Estimates, from a fitted model

Table. ML-estimated bulk modulus B [GPa].
Ho2O7Pd2 is 205
Ca5Ge3Si is 51
F6LiRbTi is 28.7
O7Te2Tm2 is 87
S12Sb5Y3 is 39.3
CsInSe6 is 16.0
TmGa1.9Pd2F0.1 is 121
Co4Ge2H3In3O14 is 140
RhSi2Y is 139
C2Hf3Si is 197
O7Bi2H9C2 (space group Pna21) is 20.2
Ce6Ho6IrLi2O24 is 144
Nd0.83Ho0.17 is 33.9
BaDy2Se4 is 56
Cu0.04Ag0.96 (space group Fm-3m) is 104
C3GeH5O11Zn2 is 38.3
In7NiPt2 is 100
Ru6Si3Sm2 is 176
Bi2Eu4O9 is 101
Cs0.07Tl0.93SbSe2 is 23.3
Mn2O6 is 26.4
Au5Co is 165
CuAg0.01Au0.99Se4 is 42.4
CMn2Rh (space group P63/mmc) is 172
CdRu is 141
Fe2Ir2O7 is 252
LiBSi3O8 is 80
Sr3Te4S11 is 29.5
Al1.002Fe0.0029Ga0.0001HO2 (space group Pnma) is 146
Te2Tl is 23.9
NdSb1.86Te0.14 is 62
Mo4La2Al3C3 is 145